Properties predicted by machine learning for possibly hypothetical materials:

When non-crystalline B₅₅N₄₅ (mass density 3.126 g cm⁻³) is calculated with ML-r2SCAN+rVV10 (remark: a learned potential made the glass), the E_form is -0.75 eV atom⁻¹.

We ran ML-r2SCAN+rVV10 on amorphous As48P35Mg10Al7 oxide (remark: a learned potential made the glass) and found that its E_form is -2.05 eV atom⁻¹.